Machine-learning estimates, not calculations

| compound | method | ideal work of separation [J/m²] |
|---|---|---|
| Pm-3m TiTc(110) on P4/mbm Mo3B2(110) | estimated r2SCAN+rVV10 | 6.62 |